formula  symmetry  functional  result
RaAg2GeS4  I222  ML-DFT-r2SCAN  high-frequency dielectric constant ε_∞ (r2SCAN) 5.73
Al5LaC2Se3S2  I222  ML-r2SCAN and r2SCAN+rVV10  ion-clamped dielectric constant 6.70
Ca6TiO8  Fm-3m  ML-DFT-HSE06  ion-clamped dielectric constant 3.34
Ac(OH)2Br  P21/m  ML-DFT-HSE06  ion-clamped dielectric constant 3.30
Ca4BiO10B3  Cm  ML-DFT-r2SCAN  ion-clamped dielectric constant 3.30
NaMgGeS3  R3m  ML-DFT-r2SCAN  high-frequency dielectric constant ε_∞ (r2SCAN) 4.99
Sr5TeS4  C2/m  ML-DFT-r2SCAN  ion-clamped dielectric constant 4.55
calcium lanthanum gadolinium sulfide Ca2LaGdS7  P-1  ML-DFT-HSE06  ion-clamped dielectric constant 5.83
strontium silver nitride SrAgN  P63/mmc  ML-r2SCAN and r2SCAN+rVV10  ion-clamped dielectric constant 9.9
Cs3YB2O6  P-3m1  ML-DFT-r2SCAN  ion-clamped dielectric constant 2.96
Na2MgC2O6  R-3  ML-DFT-HSE06  ion-clamped dielectric constant 2.36
TeO3  C2  ML-DFT-r2SCAN  high-frequency dielectric constant ε_∞ (r2SCAN) 4.15